Machine-learning estimates, not calculations

1. hexagonal AuSn(101̄1) on top of hexagonal BeO(101̄0): estimated r2SCAN+rVV10 (remark: this method failed a lab check: work of separation) ideal work of separation (W_sep) 0.6 J/m²
2. Im-3m Nb(110) on Fm-3m Co2FeAl(100): estimated r2SCAN+rVV10 ideal work of separation (W_sep) 5.2 J/m²